Machine-learning estimates for materials that may not exist

Calculations on TiCdCu6Au6 (space group Amm2) with ML-r2SCAN yield a reflectance at 450 nm of 63 %. With ML-r2SCAN, we obtain for AlBe2PN4 (space group Aem2, No. 39) an E_coh of 5.5 eV atom⁻¹.